Task: estimate the ML-r²SCAN+rVV10 result for amorphous aluminum boron oxynitride (B/(Al+B) = 0.41, N/(N+O) = 0.1) (remark: a learned potential made the glass).
Answer: mean nearest-neighbour bond distance 1.682 Å

Q: What does ML-HSE06 give for SnN2S2 [C2/m]?
A: The estimated E_g^dir is 2.95 eV.